At the ML-r2SCAN level, the (0001) surface of Ta2Cu6Sn15W9Au3 (space group P3m1) shows a work function of 4.75 eV.
At the ML-r2SCAN level, Ti9O7 (space group R3) shows a predicted band gap of 0.00 eV.
According to ML-r2SCAN+rVV10, the bismuth chromium bromide BiCrBr6 (space group C2) has a mean electron mass of 4.8 m_e.
According to ML-r2SCAN+rVV10, melt-quenched amorphous Zn–In–Ge–Ta–O (22.1 at.% Zn, 12.7 at.% In, 5.5 at.% Ge, 2.1 at.% Ta and 57.5 at.% O) (remark: a learned potential made the glass) has a formation energy of -1.78 eV/atom.
At the ML-r2SCAN level, Cd5(BO3)3Br (space group Cm) shows a bulk modulus of 99 GPa.
According to ML-PBEsol, intermetallic ZrIn3 (space group Pm-3m) has a predicted band gap of 0.00 eV.
At the ML-r2SCAN level, the manganese cobalt arsenide Mn2CoAs3 (space group P-3m1) shows a bulk modulus of 93 GPa.
According to ML-r2SCAN on a learned potential's paths, V_Cr migration in intermetallic MoCr2 (space group P6222) (path: the easiest) has a migration barrier of 1.08 eV.